Approximate values: calculated results with some random noise added.

At the approximate r2SCAN (Ansatz, on VASP's structure, k points: 4) level, the electron injection barrier shift for Se for Si in plane 1 (site 1, with 4 Si as neighbours) at a contact of amorphous Ni0.50Si0.50 on Si, sample 3 is about -0.57 eV.
The table lists the approximate HSE06+SOC electron injection barrier shift for the B_Si defect coordinated to 3 Ti and 3 Si at site 4 in plane 2 of Si/a-Ti0.50Si0.50 junction sample 14 as 0.35 eV.
Modelling S for Si in plane 2 (site 1, with 4 Si as neighbours) at a contact of amorphous Ti0.50Si0.50 on Si, sample 14 with approximate r2SCAN (Ansatz, unrelaxed, k points: 2), one finds that the electron injection barrier shift is about -0.2 eV.
Using approximate r2SCAN (Ansatz, unrelaxed), we find that the electron injection barrier shift for sample 3 of the Si/amorphous Ti0.50Si0.50 junction with Si replaced by B at site 2 of the film (neighbour shell of 4 Ti and 4 Si) is 0.0 eV.
System: Ga substituting for Si in plane 3 (site 1, 4 Si neighbors) at the a-Zr0.50Si0.50/Si interface, sample 3; functional: approximate HSE06+SOC; electron injection barrier shift: about 0.6 eV.
Approximate r2SCAN (VASP, unrelaxed, spin orbit: False) | the Sn_Si defect coordinated to 3 Co and 4 Si at site 2 in plane 1 of Si/a-Co0.50Si0.50 junction sample 1 | electron injection barrier shift | about 0.1 eV
In approximate HSE06+SOC, the electron injection barrier shift associated with the C_Si defect coordinated to 3 Ti and 3 Si at site 4 in plane 1 of Si/a-Ti0.50Si0.50 junction sample 13 is about 0.15 eV.
Based on approximate r2SCAN (Ansatz, on VASP's structure), the electron injection barrier shift for sample 8 of the Si/amorphous Ti0.50Si0.50 junction with Si replaced by P at site 13 of the film (neighbour shell of 6 Ti and 1 Si) is estimated at 0.06 eV.
Method: approximate r2SCAN (VASP, relaxed, spin orbit: False); property: electron injection barrier shift; structure: an atom of indium inserted among 2 Ti and 7 Si neighbours in a void of the amorphous Ti0.50Si0.50 contact film on Si (sample no. 25, site no. 2); value: 0.15 eV.
In the case of wide model 6 of the a-Ti0.50Si0.50/Si interface with As_Si in plane 4 (site 6, 4 Si in the first shell), the electron injection barrier shift from approximate HSE06+SOC is about -0.38 eV.
Here the electron injection barrier shift for the Ga-for-Si substitution in layer 2 of a-Ni0.50(Si,Ge)0.50/Si0.5Ge0.5 interface sample 1 (site 2, NN: 2 Ge + 2 Si) is given by approximate HSE06 (VASP, unrelaxed, k points: 2) as about 0.4 eV.
Going by approximate HSE06+SOC, the electron injection barrier shift for the Se-for-Si substitution in layer 3 of a-Ti0.33(Si,Ge)0.67/Si0.5Ge0.5 interface sample 4 (site 2, NN: 1 Ge + 3 Si) should be about -0.2 eV.
Q: What is the approximate r2SCAN (Ansatz, on VASP's structure, cutoff ev: 600) electron injection barrier shift for sample 6 of the Si/amorphous Ti0.50Si0.50 junction with Si replaced by As at site 1 of the film (neighbour shell of 2 Ti and 4 Si)? A: about -0.2 eV.
Within the approximate r2SCAN (Ansatz, unrelaxed) approximation, the electron injection barrier shift for P for Si in the film (site 19, with 7 Ti and 2 Si as neighbours) at a contact of amorphous Ti0.50Si0.50 on Si, wide sample 5 takes the value about 0.0 eV.
For reference, the approximate r2SCAN (VASP, relaxed) electron injection barrier shift for B_Ge at the a-Ti0.50(Si,Ge)0.50/Si0.5Ge0.5 contact (plane 2, site 5, 3 Ge + 1 Si neighbours, wide sample 9) is 0.2 eV.
For the Si-site selenium dopant surrounded by 4 Ti and 2 Ge within amorphous Ti0.50(Si,Ge)0.50 in contact with Si0.5Ge0.5 (site 4, sample 14), the electron injection barrier shift at the approximate HSE06+SOC level of theory is 0.09 eV.
As for B substituting for Si in plane 2 (site 1, 4 Si neighbors) at the a-Ti0.50Si0.50/Si interface, sample 14, the electron injection barrier shift with approximate r2SCAN (VASP, unrelaxed, k points: 2) comes out at 0.2 eV.
[approximate r2SCAN (Ansatz, unrelaxed)] The electron injection barrier shift for an amorphous Ti0.62(Si,Ge)0.38 contact to Si0.5Ge0.5 with As replacing Ge at film site 7 (neighbors: 8 Ti + 1 Si, sample 1) is 0.0 eV.
